# Estimates from a network trained on simulations for materials that may not exist

amorphous Ni$_{40}$Pt$_{30}$B$_{22}$P$_8$ by ML-r2SCAN (remark: a learned potential made the glass; the modulus is about 15% above a fully relaxed glass's) => Young's modulus 117 GPa
amorphous Si$_{0.97}$B$_{0.03}$O$_{0.209}$N$_{1.184}$ by ML-r2SCAN+rVV10 (remark: a learned potential made the glass) => Young's modulus 236 GPa
amorphous Al62Ti33Nb5 oxide by ML-r2SCAN+rVV10 (remark: a learned potential made the glass) => Young's modulus 145 GPa
amorphous Si46Sb42In12 oxide by ML-r2SCAN+rVV10 (remark: a learned potential made the glass) => Young's modulus 65 GPa
amorphous As30Si38Te32 by ML-r2SCAN+rVV10 (remark: a learned potential made the glass) => Young's modulus 31.3 GPa
amorphous Co$_{70}$Al$_{15}$Zr$_{15}$ by ML-r2SCAN (remark: a learned potential made the glass; the modulus is about 15% above a fully relaxed glass's) => Young's modulus 138 GPa
amorphous Hf41Au33Nb26 oxide by ML-r2SCAN+rVV10 (remark: a learned potential made the glass) => Young's modulus 90 GPa
amorphous 41.8B$_2$O$_3$-22.1Ga$_2$O$_3$-36.1CaO (mol%) by ML-r2SCAN+rVV10 (remark: a learned potential made the glass) => Young's modulus 63 GPa
amorphous Hf$_{0.45}$Al$_{0.31}$Si$_{0.24}$O$_{1.684}$N$_{0.107}$ by ML-r2SCAN+rVV10 (remark: a learned potential made the glass) => Young's modulus 132 GPa
amorphous Co$_{61}$P$_{28}$Mo$_5$B$_6$ by ML-r2SCAN (remark: a learned potential made the glass; the modulus is about 15% above a fully relaxed glass's) => Young's modulus 177 GPa
amorphous In4S80Se16 by ML-r2SCAN+rVV10 (remark: a learned potential made the glass) => Young's modulus 11.1 GPa
amorphous 71.8ZnO-19.2Ga$_2$O$_3$-9In$_2$O$_3$ (mol%) by ML-r2SCAN+rVV10 (remark: a learned potential made the glass) => Young's modulus 97 GPa
amorphous La48Si45Zr7 oxide by ML-r2SCAN+rVV10 (remark: a learned potential made the glass) => Young's modulus 80 GPa
amorphous Ge$_{56}$Si$_6$Sb$_{38}$ by ML-r2SCAN+rVV10 (remark: a learned potential made the glass) => Young's modulus 54 GPa
amorphous 71In$_2$O$_3$-29P$_2$O$_5$ (mol%) by ML-r2SCAN+rVV10 (remark: a learned potential made the glass) => Young's modulus 86 GPa
amorphous Se$_{24}$Ge$_{43}$Te$_{33}$ by ML-r2SCAN+rVV10 (remark: a learned potential made the glass) => Young's modulus 25.9 GPa